ML-DFT-r2SCAN predicts that the point defect V_N× in CaLaN [P3m1] (N-rich conditions) has an unrelaxed formation energy E_f of 3.72 eV.